Values estimated by a neural network for known or invented materials

SrZnSb2Ir (P21/m)
functional: ML-r2SCAN meta-GGA
mean ε2 over 800–2500 nm (interband only, no Drude term): 26.1

Au2MnGa (P4/mmm)
functional: ML-r2SCAN meta-GGA
mean ε2 over 800–2500 nm (interband only, no Drude term): 39.5

tetragonal AcIn6Rh4 (#121)
functional: ML-r2SCAN meta-GGA
mean ε2 over 800–2500 nm (interband only, no Drude term): 38.8

hexagonal HoIrSn (#189)
functional: ML-r2SCAN meta-GGA
mean ε2 over 800–2500 nm (interband only, no Drude term): 21.7

rhombohedral Ag2CaNdRh2Zn9 (#160)
functional: ML-r2SCAN meta-GGA
mean ε2 over 800–2500 nm (interband only, no Drude term): 51.3

rhombohedral As2CdZr (#166)
functional: ML-r2SCAN meta-GGA
mean ε2 over 800–2500 nm (interband only, no Drude term): 15.2

orthorhombic Cu5RuZr6 (#65)
functional: ML-r2SCAN meta-GGA
mean ε2 over 800–2500 nm (interband only, no Drude term): 43.5

orthorhombic CuMg2Y2 (#72)
functional: ML-r2SCAN meta-GGA
mean ε2 over 800–2500 nm (interband only, no Drude term): 46.6